{"formula": "Na2SeI6", "sg": "R-3", "case": "I-on-Se antisite defect (I_Se)", "xc": "ML-HSE06 hybrid DFT", "remark": "further charges may be stable", "trap level Et − Ev (1+/0) [eV]": 1.29}
{"formula": "Ge27As30S43 glass (at.%)", "xc": "ML-r²SCAN+D3", "remark": "a learned potential made the glass", "formation energy E_f [eV atom⁻¹]": -0.11}
{"formula": "YSb2", "sg": "P4/nmm", "xc": "ML-r2SCAN meta-GGA", "modulus of rigidity (G) [GPa]": 32.3}
{"formula": "Pm-3m YPd3(100) on Pbcm TlF(100)", "xc": "ML-r²SCAN+rVV10", "remark": "this method failed a lab check", "interface separation energy [J/m²]": 1.00}
{"formula": "Na6Ti3Mn3Te4Se8", "sg": "P2/m", "xc": "ML-HSE06 hybrid DFT", "predicted bandgap energy [eV]": 0.41}
{"formula": "Ni3Mo on amorphous Al2O3 with 4.5 O/nm² between them", "xc": "ML-r2SCAN meta-GGA", "remark": "a learned potential made the glass", "unrelaxed work of adhesion [J/m²]": 2.13}
{"formula": "GaN channel with an a-Hf0.6Ga0.4O1.1N0.47 dielectric", "xc": "ML-r²SCAN with hybrid band edges", "remark": "a learned potential made the glass; this method failed a lab check", "conduction band offset (barrier for electrons) [eV]": 1.08}
{"formula": "Hf4GaC2As", "sg": "P-6m2", "case": "neutral C vacancy defect (Vac_C), under carbon-rich conditions", "xc": "ML-r2SCAN meta-GGA", "E_f [eV]": 3.39}
{"formula": "LiLuZn6S8", "sg": "Fm-3m", "xc": "ML-HSE06 hybrid DFT", "predicted bandgap energy [eV]": 2.02}
{"formula": "orthorhombic Gd3NbO7(100)/antifluorite Na2O(110) heterointerface", "xc": "ML-r²SCAN+rVV10 with HSE06 band edges", "remark": "4f levels left out", "valence band offset (film relative to the substrate) [eV]": -0.71}
{"formula": "Pd in Mo at 650 K", "xc": "ML-r2SCAN meta-GGA", "intergranular segregation free energy [eV]": -1.16}
{"formula": "Mg7As29Te64 glass (at.%)", "xc": "ML-r²SCAN with HSE06's shift", "remark": "a learned potential made the glass; this method failed a lab check", "predicted Tauc optical gap [eV]": 0.74}
{"formula": "beta-lead tellurite", "xc": "ML-HSE06 hybrid DFT", "predicted bandgap energy [eV]": 3.86}
{"formula": "Ga4Si4NiO15", "sg": "P2_1/c", "xc": "ML-r2SCAN meta-GGA", "low-frequency dielectric constant": 7.1}
{"formula": "CaHg7O8", "sg": "P-6m2", "case": "(21-31) surface", "xc": "ML-r2SCAN meta-GGA", "surface energy σ [J/m²]": 0.40}
{"formula": "NaFeSO4", "sg": "Pnma", "xc": "ML-r²SCAN+U, with HSE06's ε∞", "low-frequency dielectric constant": 9.2}